Estimated by a model fitted to DFT

| Crystal | Method | Work of separation per unit area [J/m²] |
|---|---|---|
| B2 YAg(111) grown on cubic MgAu(111) | ML-predicted r2SCAN+rVV10 | 2.64 |
| hexagonal LaCu<sub>2</sub>(0001) grown on α2-Ti<sub>3</sub>Al(0001) | ML-predicted r2SCAN+rVV10 | 3.42 |
| I-42d CuPN2(101) on Fm-3m NaI(100) | ML-predicted r2SCAN+rVV10 | 0.94 |
| rhombohedral PtTe(0001) grown on cubic HfW<sub>2</sub>(111) | ML-predicted r2SCAN+rVV10 | 2.72 |
| body-centered tetragonal In(001) grown on tetragonal Ta<sub>2</sub>Si(101) | ML-predicted r2SCAN+rVV10 | 2.39 |
| monoclinic TaSb<sub>2</sub>(001) grown on hexagonal TaB<sub>2</sub>(10-11) | ML-predicted r2SCAN+rVV10 | 2.79 |
| cubic YSb(100) grown on orthorhombic Y<sub>4</sub>C<sub>5</sub>(010) | ML-predicted r2SCAN+rVV10 | 1.52 |
| L12 Ni<sub>3</sub>Si(100) grown on cubic HoTe(100) | ML-predicted r2SCAN+rVV10 | 2.54 |